Rough figures, taken from calculations and perturbed at random

The N-Sr pair (N_O–Sr_Hf) in ferroelectric orthorhombic HfO₂ was studied in approximate HSE06, where its binding energy of the complex (N_O³⁺ + Sr_Hf⁻ -> (N_O-Sr_Hf)²⁺, positive means attraction) equals 1.78 eV.

Within approximate HSE06, a vacancy of Al next to interstitial H in α-Al2O3 (R-3c) (remark: v_Al can rearrange into a lower defect) is found to have a binding energy of the complex (neutral defects, positive means attraction) of 7.53 eV.

Within approximate HSE06, the Zn-Ga pair (Zn_Ga–Gaᵢ) in β-Ga₂O₃ is found to have a binding energy of the complex (neutral defects, positive means attraction) of 4.59 eV.

The Mg-vacancy pair (Mg_Si–Vac_C) in 4H-SiC (P6₃mc, #186) was studied in approximate HSE06, where its binding energy of the complex (Mg_Si⁻ + Vac_C²⁺ -> (Mg_Si-Vac_C)⁺, positive means attraction) equals 2.72 eV.

The Ge-Sn pair (Ge_Si–Sn_Si) in alpha-quartz SiO₂ was studied in approximate HSE06 (remark: the host may rearrange around Ge_Si–Sn_Si(-2); a lower state of Ge_Si–Sn_Si(-2) may be missing), where its binding energy of the complex (Ge_Si⁻ + Sn_Si⁻ -> (Ge_Si-Sn_Si)²⁻, positive means attraction) equals 0.68 eV.

Within approximate HSE06, Al on Si's site next to a vacancy of O in HfSiO4 (I41/amd) is found to have a binding energy of the complex (Al_Si⁻ + Vac_O²⁺ -> (Al_Si-Vac_O)⁺, positive means attraction) of 1.24 eV.

The F-vacancy pair (F_O–Vac_O) in C-type Sc₂O₃ was studied in approximate HSE06, where its binding energy of the complex (F_O⁻ + Vac_O⁰ -> (F_O-Vac_O)⁻, positive means attraction) equals 0.36 eV.

The Si-H pair (Si_In–Hᵢ) in zincblende InP was studied in approximate HSE06, where its binding energy of the complex (neutral defects, positive means attraction) equals 0.84 eV.

Si on B's site next to a vacancy of N in BN (F-43m) was studied in approximate HSE06 (remark: v_N can rearrange into a lower defect), where its binding energy of the complex (Si_B⁺ + Vac_N⁰ -> (Si_B-Vac_N)⁺, positive means attraction) equals 2.41 eV.

The C-vacancy pair (C_Ge–Vac_Ge) in diamond-cubic Ge was studied in approximate HSE06, where its binding energy of the complex (C_Ge⁰ + Vac_Ge⁰ -> (C_Ge-Vac_Ge)⁰, positive means attraction) equals -0.2 eV.

Within approximate HSE06, the Al-Y pair (Al_Zr–Y_Zr) in ordered Hf₀.₅Zr₀.₅O₂ (Pc, #7) (alloy with ordered site occupancy) (remark: the host may rearrange around Al_Zr–Y_Zr(+1); the host may rearrange around Al_Zr(+1); the host may rearrange around Y_Zr(+1)) is found to have a binding energy of the complex (Fermi level at the host's own trapped hole's level, positive means attraction) of 1.11 eV.

The Si-Zn pair (Si_In–Zn_In) in bixbyite In₂O₃ was studied in approximate HSE06, where its binding energy of the complex (Si_In⁺ + Zn_In⁻ -> (Si_In-Zn_In)⁰, positive means attraction) equals 0.71 eV.

Within approximate HSE06, the La-Y pair (La_Ca–Y_Ca) in cubic CaF₂ (remark: the host may rearrange around La_Ca–Y_Ca(0); the host may rearrange around La_Ca(-1)) is found to have a binding energy of the complex (La_Ca⁻ + Y_Ca⁺ -> (La_Ca-Y_Ca)⁰, positive means attraction) of 0.95 eV.

Within approximate HSE06, Te on Si's site next to Zn on Si's site in diamond cubic Si (Fd-3m) is found to have a binding energy of the complex (neutral defects, positive means attraction) of 3.19 eV.

Within approximate HSE06, B on Ga's site next to interstitial H in zinc-blende GaAs (F-43m) is found to have a binding energy of the complex (B_Ga⁰ + Hᵢ⁺ + e⁻ -> (B_Ga-Hᵢ)⁰, positive means attraction) of 1.12 eV.

The N-Si pair (N_O–Si_Zr) in baddeleyite (ZrO₂) was studied in approximate HSE06, where its binding energy of the complex (N_O⁻ + Si_Zr⁰ -> (N_O-Si_Zr)⁻, positive means attraction) equals 0.02 eV.